Output of a DFT surrogate:

ML-r²SCAN+rVV10 run on VN(100)/monolayer BiOCl contact finished: work per unit area to rigidly separate the interface = 0.42 J m-2
ML-r²SCAN+rVV10 run on Ni(100)/monolayer TiS3 contact finished: work per unit area to rigidly separate the interface = 3.44 J m-2
ML-r²SCAN+rVV10 run on monolayer HfSe2 on NbN(100) finished: work per unit area to rigidly separate the interface = 1.27 J m-2
ML-r²SCAN+rVV10 run on Pt(111)/monolayer GeS contact finished: work per unit area to rigidly separate the interface = 2.30 J m-2
ML-r²SCAN+rVV10 run on As(0001)/monolayer PtSe2 contact finished: work per unit area to rigidly separate the interface = 0.29 J m-2
ML-r²SCAN+rVV10 run on Ta(110)/monolayer HfSe2 contact finished: work per unit area to rigidly separate the interface = 1.86 J m-2
ML-r²SCAN+rVV10 run on Ru(0001)/monolayer WSSe (Se side down) contact finished: work per unit area to rigidly separate the interface = 1.27 J m-2
ML-r²SCAN+rVV10 run on RhTe2/monolayer ZrS2 contact finished: work per unit area to rigidly separate the interface = 0.28 J m-2
ML-r²SCAN+rVV10 run on monolayer Bi2Te3 on NiAl(110) finished: work per unit area to rigidly separate the interface = 1.00 J m-2
ML-r²SCAN+rVV10 run on monolayer MoSSe (S side down) on RhTe2 finished: work per unit area to rigidly separate the interface = 0.32 J m-2
ML-r²SCAN+rVV10 run on Au(111)/monolayer PdS2 contact finished: work per unit area to rigidly separate the interface = 0.69 J m-2
ML-r²SCAN+rVV10 run on Mg(0001)/monolayer HfSe2 contact finished: work per unit area to rigidly separate the interface = 0.55 J m-2
ML-r²SCAN+rVV10 run on Ga(010)/monolayer GaTe contact finished: work per unit area to rigidly separate the interface = 0.41 J m-2
ML-r²SCAN+rVV10 run on monolayer α-In2Se3 (octahedral In down) on TaS2 finished: work per unit area to rigidly separate the interface = 0.26 J m-2
ML-r²SCAN+rVV10 run on monolayer MoS2 on Hf(0001) finished: work per unit area to rigidly separate the interface = 3.23 J m-2
ML-r²SCAN+rVV10 run on Ag(100)/monolayer WS2 contact finished: work per unit area to rigidly separate the interface = 0.68 J m-2
ML-r²SCAN+rVV10 run on ZrSiS/monolayer Bi2Se3 contact finished: work per unit area to rigidly separate the interface = 0.30 J m-2
ML-r²SCAN+rVV10 run on Pd(111)/monolayer PtSe2 contact finished: work per unit area to rigidly separate the interface = 1.69 J m-2
ML-r²SCAN+rVV10 run on Cd(0001)/monolayer PbI2 contact finished: work per unit area to rigidly separate the interface = 0.26 J m-2
ML-r²SCAN+rVV10 run on TiTe2/monolayer h-BN contact finished: work per unit area to rigidly separate the interface = 0.25 J m-2
ML-r²SCAN+rVV10 run on TiS2/monolayer phosphorene contact finished: work per unit area to rigidly separate the interface = 0.31 J m-2
ML-r²SCAN+rVV10 run on W(100)/monolayer GaSe contact finished: work per unit area to rigidly separate the interface = 4.58 J m-2
ML-r²SCAN+rVV10 run on Y(10-10)/monolayer SnS2 contact finished: work per unit area to rigidly separate the interface = 8.66 J m-2
ML-r²SCAN+rVV10 run on Cu(110)/monolayer arsenene contact finished: work per unit area to rigidly separate the interface = 1.26 J m-2